According to ML-r²SCAN+rVV10 with HSE06 band edges, 1L WSe2 supported on 1T-TaS2 (remark: this method failed a lab check) has a Schottky barrier to the conduction band of 1.54 eV.